Approximate values from a learned model for materials that may not exist (not first-principles results):

With ML-r2SCAN+rVV10 shifted to the HSE06 gap, we obtain for MnPt2S6 (space group P-1) an onset of direct absorption at 1 per μm of 1.2 eV.